Compound  Space group  Theory  R2SCAN gap without the coupling [eV]
Na2Ge4O9  P-1  ML-r2SCAN meta-GGA  3.6
cesium mercury oxide Cs2HgO2  C2/m  ML-r2SCAN meta-GGA  2.5
Sc2CsFrGe4O12  P2  ML-r2SCAN meta-GGA  4.3
Na3KCs4Te4As4  P-3m1  ML-r2SCAN meta-GGA  1.1